# Estimates from a network trained on simulations for known or invented materials

Task: estimate the ML-r2SCAN+rVV10 result for the NbAs$_{2}$(001) (C2/m)/Cu$_{2}$O(110) (Pn$\bar{3}$m) interface (remark: this method failed a lab check).
Answer: work of separation 2.47 J/m²

Task: estimate the ML-r2SCAN+rVV10 result for Pm-3m NiAl(110) on Pnma SrH2(100) (remark: this method failed a lab check).
Answer: work of separation 1.36 J/m²